Estimates, from a fitted model

Each compound, then its ML-estimated band gap [electronvolts]
Pt0.2Ni0.8O is 2.8
HgMg4Se4S is 2.3
Y2Te2O is 1.4
BaLaBSe0.4S3.6 is 3.1
Cs2S2ZnO8 is 6.7
BaTe0.8W0.2O3 is 3.3
nickel manganese selenide Ni0.9603Mn0.0097Se2 is 0.28
RbInBAs2HO9 is 4.3